Approximate values from a learned model for real and hypothetical materials (not calculations).

amorphous Si0.6Hf0.4O1.45N0.36 on GaSb was studied in ML-r2SCAN with hybrid band edges (remark: a learned potential made the glass; this method failed a lab check), where its conduction band offset (Si0.6Hf0.4O1.45N0.36 minus GaSb) equals 2.79 eV.
Within ML-r2SCAN with hybrid band edges, amorphous Hf0.9Al0.1O1.19N0.51 on GaN (remark: a learned potential made the glass; this method failed a lab check) is found to have a conduction band offset (Hf0.9Al0.1O1.19N0.51 minus GaN) of 1.17 eV.
Within ML-r2SCAN with hybrid band edges, the a-Tm0.9Ta0.1O1.6–GaN interface (remark: a learned potential made the glass; this method failed a lab check; 4f levels left out) is found to have a conduction band offset (Tm0.9Ta0.1O1.6 minus GaN) of 1.56 eV.
the a-Ho2Sr2O5–InAs interface was studied in ML-r2SCAN with hybrid band edges (remark: a learned potential made the glass; this method failed a lab check; 4f levels left out), where its conduction band offset (Ho2Sr2O5 minus InAs) equals 2.81 eV.
the a-Sn0.7Ni0.3O1.7–Si interface was studied in ML-r2SCAN with hybrid band edges (remark: a learned potential made the glass; this method failed a lab check), where its conduction band offset (Sn0.7Ni0.3O1.7 minus Si) equals -1.19 eV.
Within ML-r2SCAN with hybrid band edges, the a-Al0.5B0.5O0.6N0.6–Ga2AsSb interface (remark: a learned potential made the glass; this method failed a lab check) is found to have a conduction band offset (Al0.5B0.5O0.6N0.6 minus Ga2AsSb) of 3.02 eV.
Within ML-r2SCAN with hybrid band edges, the a-Y0.7Al0.3O1.5–Si interface (remark: a learned potential made the glass; this method failed a lab check) is found to have a conduction band offset (Y0.7Al0.3O1.5 minus Si) of 1.81 eV.
the a-P0.5Sc0.5O1.22N0.52–Ge interface was studied in ML-r2SCAN with hybrid band edges (remark: a learned potential made the glass; this method failed a lab check), where its conduction band offset (P0.5Sc0.5O1.22N0.52 minus Ge) equals 3.13 eV.
the a-Hf2N2O9–GaN interface was studied in ML-r2SCAN with hybrid band edges (remark: a learned potential made the glass; this method failed a lab check), where its conduction band offset (Hf2N2O9 minus GaN) equals 1.87 eV.
the a-Lu0.9Ti0.1O1.55–In2AsP interface was studied in ML-r2SCAN with hybrid band edges (remark: a learned potential made the glass; this method failed a lab check), where its conduction band offset (Lu0.9Ti0.1O1.55 minus In2AsP) equals 2.82 eV.
Within ML-r2SCAN with hybrid band edges, the a-Al0.9Ca0.1O1.45–WS2 monolayer interface (remark: a learned potential made the glass; this method failed a lab check) is found to have a conduction band offset (Al0.9Ca0.1O1.45 minus WS2) of 2.10 eV.
amorphous Si2La2O7 on GaN was studied in ML-r2SCAN with hybrid band edges (remark: a learned potential made the glass; this method failed a lab check), where its conduction band offset (Si2La2O7 minus GaN) equals 2.82 eV.
Within ML-r2SCAN with hybrid band edges, the a-Ga0.8Sc0.2O1.5–AlGaAs2 interface (remark: a learned potential made the glass; this method failed a lab check) is found to have a conduction band offset (Ga0.8Sc0.2O1.5 minus AlGaAs2) of -0.33 eV.
Within ML-r2SCAN with hybrid band edges, the a-AlBN2–MoTe2 monolayer interface (remark: a learned potential made the glass; this method failed a lab check) is found to have a conduction band offset (AlBN2 minus MoTe2) of 1.48 eV.
Within ML-r2SCAN with hybrid band edges, the a-Hf0.6Sc0.4O1.54N0.17–WSe2 monolayer interface (remark: a learned potential made the glass; this method failed a lab check) is found to have a conduction band offset (Hf0.6Sc0.4O1.54N0.17 minus WSe2) of 1.69 eV.
the a-In0.7Al0.3O1.5–4H-SiC interface was studied in ML-r2SCAN with hybrid band edges (remark: a learned potential made the glass; this method failed a lab check), where its conduction band offset (In0.7Al0.3O1.5 minus 4H-SiC) equals -1.85 eV.